Approximate values from a learned model for real and hypothetical materials

We ran ML-r2SCAN+rVV10 on amorphous Hf0.46Y0.24Zr0.21Sc0.09O1.84 (remark: a learned potential made the glass) and found that its formation energy is -3.8 eV/atom.